Values estimated by a neural network for materials that may not exist (not first-principles results).

When BaCa₃Si₁₂Pd₄ in P6₃/mmc is calculated with ML-r²SCAN, the formation enthalpy is -0.48 eV per atom.

When RbPdPS4 in I4/mcm is calculated with ML-r²SCAN+rVV10, the formation enthalpy is -0.73 eV per atom.

When Na₄TeO₅ in I4/m is calculated with ML-r²SCAN+rVV10, the formation enthalpy is -1.72 eV per atom.

We ran ML-r²SCAN+rVV10 on Nb₅S₈ in P312 and found that its formation enthalpy is -1.30 eV per atom.